A fitted model's guesses for known or invented materials (not simulated directly).

Fe4In8GeTe3O24 (space group R3, No. 146) / ML-r²SCAN+U / paramagnetic Curie temperature θp -68 K